# Surrogate-model predictions for known or invented materials

[ML-r2SCAN+rVV10] Ta2Te3(20-1)/La2SiO5(010) stack (remark: this method failed a lab check): W_sep = 0.35 J/m2
[ML-r2SCAN with HSE06 band edges] O-terminated diamond(111) with a LuB2 overlayer (remark: this method failed a lab check): E_c − E_F at the interface = 3.67 eV
[ML-r²SCAN] Mo2CuAl5(112) slab [P4/mmm, No. 123]: vacuum work function = 4.49 eV
[ML-HSE06] Mg4HfN4 [P-1, No. 2], Co at the Hf position (remark: further charges may be stable): trap level E_t − E_v (−1/0) = 1.21 eV
[ML-r²SCAN] Nb2MnSi2 [C2/m, No. 12]: estimated bandgap energy = 0.00 eV
[ML-r²SCAN] NFe4Ge2 [Pnnm], (101) surface: surface energy σ = 1.26 J/m2
[ML-r2SCAN+D3] amorphous GeAsSeS (atomic ratio Ge:As:Se:S = 22:23:31:24) (remark: a learned potential made the glass): estimated band gap excluding tail states = 1.77 eV
[ML-r2SCAN+rVV10] RuAl(110)/Y2O3(110) (bixbyite structure) interface (remark: this method failed a lab check): W_sep = 1.39 J/m2
[ML-r²SCAN] Ca37In2Te5As12Se15 [P3m1]: high-frequency dielectric constant ε_∞ = 6.74
[ML-r²SCAN] Nb2PSe2 [P2_1/m, No. 11]: estimated bandgap energy = 0.00 eV
[ML-r²SCAN] Ti3Os2C2 [R-3m, No. 166]: G = 149 GPa
[ML-r²SCAN] Ga3Mg electrode on amorphous HfO2 (remark: a learned potential made the glass; this method failed a lab check): effective metal work function = 3.49 eV
[ML-r²SCAN] Ca2IrZn2 [C2/m, No. 12]: E_f = -0.41 eV/atom
[ML-RPBE] IrGe2(40-1) slab [C2/m, No. 12]: surface energy σ = 0.86 J/m2
[ML-HSE06] MgSrF6(10-1) slab [P-1, No. 2], from the bulk band edges: ionisation energy = 10.23 eV
[ML-r²SCAN] MgRh on SiGe(001): interface energy E_int = -0.54 J/m2